Approximate values from a learned model for possibly hypothetical materials.

Within ML-r2SCAN+rVV10, Ba2Ag2HfO5 in P-1 (remark: without LO-TO splitting) is found to have a highest-frequency Γ mode without LO–TO splitting of 667 cm^-1.
The (010) facet of Ag2ThTe3 in Cc was studied in ML-r2SCAN+rVV10, where its surface energy per unit area equals 0.5 J/m^2.
Within ML-DFT (r2SCAN), Nb3WSi4 in Pm is found to have an estimated bandgap of 0.0 eV.
Within ML-r2SCAN+rVV10, ZnAlPS in R3m is found to have a bulk modulus B of 84 GPa.